Estimates, from a fitted model

For each compound: ML-estimated elastic constant C44 [GPa]; ML-estimated highest phonon frequency [cm⁻¹]
V0.9Zr0.1C0.88 | 180 738
Ba3SeS2 | 24 190
K2SBr6 | 9 315
BiAgCs2F6 | 13 440
Rb2AgBiCl6 | 7.9 276
CdSnLi2 | 38 296
Ti0.95V0.05 | 47 258
Y6Mg2GeO12Cl2 | 59 757
YNi2CN2 | 69 1225
Li2Rb6PtS6 | 10 450
PbCo | 56 217
BaAgF3 | 13 372
Fe2LiI5 | 7.8 287
InCl3 (indium(III) chloride) | 6.5 309
Zr2As3F17 | 11 728
Pt3Be | 110 337
Ca2.99Mg0.01Fe1.96In0.04Si3O12 (Ia-3d, #230) | 80 961
HgNaF3 | 12 407
Mn3Co2Ge3O12 | 65 802
MnBe2 | 140 700
ZrSiS4 | 22 581
LiK3O8S2 | 17 1173